All results below come from a machine-learned surrogate that estimates what the named method would give; none is a calculation or measurement. Some random noise has been added.

Using surrogate r2SCAN, we find that the dopant segregation energy (best interface site relative to the semiconductor interior, negative if the interface is preferred) for the Ni4B3/Si(100) interface with N at an interstitial site (remark: an idealized interface) is -1.3 eV.
Modelling the Si_Ge substitutional defect at the junction of TiZrO4 and Ge(100) (remark: an idealized interface; a learned potential made the glass) with surrogate r2SCAN, one finds that the best-site segregation energy is about -1.4 eV.
We report the surrogate r2SCAN segregation energy (negative when the best interface site is more stable than a site inside the semiconductor) for the S_i defect at the boundary between SiGe(110) and a film of YPb2 (relaxed from COD 1523371) (remark: an idealized interface) as -3.7 eV.
Based on surrogate r2SCAN, the dopant segregation energy for Pt at an interstitial site located at the Si(110)/NbH2 boundary (remark: an idealized interface) is estimated at about -2.5 eV.
Surrogate r2SCAN predicts the segregation energy per dopant atom for Hf at an interstitial site at the junction of Ga and SiGe(100) (remark: an idealized interface) to be -2.7 eV.
Estimated solute segregation energy (energy with the dopant at its preferred interface site less that with it in the semiconductor) for an interstitial Mo atom located at the Si(111)/Yb boundary (remark: an idealized interface) (surrogate r2SCAN): -1.71 eV.
The predicted segregation energy (energy change on moving the dopant from inside the semiconductor to its most stable interface site) for a single Zn interstitial at the interface of TaB on Si(110) (remark: an idealized interface), using surrogate r2SCAN, is -1.6 eV.
The surrogate r2SCAN result for the energy of segregation (dopant at the optimal interface site minus dopant in the semiconductor) of Sb on a host lattice site at the interface of IrO2 on Si(111) (remark: an idealized interface) is -2.60 eV.
Next is an extra Nb atom between lattice sites at the interface of Si(100) with an overlayer of Al (remark: an idealized interface), where surrogate r2SCAN puts the segregation energy (energy change on moving the dopant from inside the semiconductor to its most stable interface site) at -1.10 eV.
Turning to Ga at a site normally held by Si where Ti3Cu4 (relaxed from COD 1525233) meets Si(100) (remark: an idealized interface), the surrogate r2SCAN interfacial dopant segregation energy amounts to about -0.69 eV.
Within the surrogate r2SCAN approximation, the solute segregation energy (energy with the dopant at its preferred interface site less that with it in the semiconductor) for an extra vanadium atom between lattice sites at the NiAl/Ge(110) interface (remark: an idealized interface) takes the value -3.02 eV.
For Mg occupying one Si site at the boundary between Si(100) and a film of La5Si3 (remark: an idealized interface), we find the surrogate r2SCAN solute segregation energy (energy with the dopant at its preferred interface site less that with it in the semiconductor) to be about -2.3 eV.
Based on surrogate r2SCAN, the interfacial segregation energy (energy at the preferred interface site, taking the semiconductor interior as zero) for a single H interstitial in the interfacial region of Ru2P (relaxed from COD 9009203)/Ge(111) (remark: an idealized interface) is estimated at -1.08 eV.
Entry for the H_i defect at the buried interface of Ti5Si3-covered Ge(110) (remark: an idealized interface): surrogate r2SCAN interface segregation energy (lowest-energy interface site minus semiconductor bulk site) = -1.66 eV.
Turning to the W interstitial at the interface that Si(110) forms with Sn (white tin) (remark: an idealized interface), the surrogate r2SCAN best-site segregation energy (interface minus semiconductor interior) amounts to about -0.5 eV.
Surrogate r2SCAN puts the interface segregation energy (lowest-energy interface site minus semiconductor bulk site) for the Ti5Si3/Ge(110) heterointerface hosting one Zr atom in an interstitial position (remark: an idealized interface) at -4.2 eV.
